About these data: all values are estimated by a machine-learned model of the named method and are neither calculated nor measured. Some random noise has been added.

For the gallium-on-Si substitution at the Ta0.7La0.3O2.2/silicon(100) interface (remark: an idealized interface; a learned potential made the glass), the interface segregation energy (lowest-energy interface site minus semiconductor bulk site) at the ML-predicted DFT-r2SCAN level of theory is -0.1 eV.
Density functional theory with ML-predicted DFT-HSE06 puts the sequential binding energy (energy with which the preformed neutral cluster holds one further neutral interstitial) for an interstitial lithium atom added to the vacancy-centred As2V cluster in diamond cubic Si (Fd-3m) at 1.96 eV.
The relaxed film-substrate work of separation obtained with ML-predicted r2SCAN+rVV10 for the molybdenum(110)/niobium carbide (001) junction incorporating nitrogen impurities at 7.0e14 cm⁻² (remark: this method has passed no lab check, and failed one on pairs that react) is 2.29 J/m².
If you need the interface segregation energy (referenced to the dopant inside the semiconductor, negative if the best interface site attracts it) for titanium at an interstitial site located at the silicon(110)/erbium antimonide (rock salt) boundary (remark: an idealized interface), ML-predicted DFT-r2SCAN gives -1.6 eV.
For interstitial sodium at the junction of Pd5B2 and germanium(100) (remark: an idealized interface), the dopant segregation energy (best interface site relative to the semiconductor interior, negative if the interface is preferred) expected from ML-predicted DFT-r2SCAN is -1.8 eV.
We consider an extra tungsten atom between lattice sites sitting between the nickel germanide film and the germanium(100) surface (remark: an idealized interface), for which the ML-predicted DFT-r2SCAN interfacial dopant segregation energy is -3.18 eV.
The ML-predicted DFT-HSE06 number for the binding energy (positive if they attract) (between neutral defects) of the Au_Zn–Sb_Te complex in zinc-blende ZnTe is 0.5 eV.
With the ML-predicted DFT-HSE06 functional, the binding energy (positive if they attract) (between neutral defects) for the nitrogen-oxygen pair (N_{Si}–Oᵢ) in diamond cubic Si works out to 1.2 eV.
Method: ML-predicted DFT-r2SCAN; property: minimum segregation energy (interface minus semiconductor interior, at the most favourable site); structure: silver at an interstitial site at the buried interface of Y3Si5-covered SiGe(100) (remark: an idealized interface); value: -2.54 eV.
With the ML-predicted DFT-HSE06 functional, the E_b (neutral pair from neutral constituents, energy cost of separating the pair) for interstitial scandium complexed with interstitial vanadium in zinc-blende Si₀.₅Ge₀.₅ (chemically ordered alloy) works out to about 1.2 eV.
Applied to a Sc–Ca defect pair (Sc_i–Ca_Ge) in zinc-blende Si0.5Ge0.5 (an ordered alloy), ML-predicted DFT-HSE06 gives the pairing energy (> 0 is attractive) for neutral pair from neutral constituents as 2.90 eV.
Q: What is the ML-predicted DFT-r2SCAN interface segregation energy (referenced to the dopant inside the semiconductor, negative if the best interface site attracts it) for antimony at a site normally held by Si placed at the titanium nitride-on-silicon(110) interface (remark: an idealized interface)? A: about -1.29 eV.
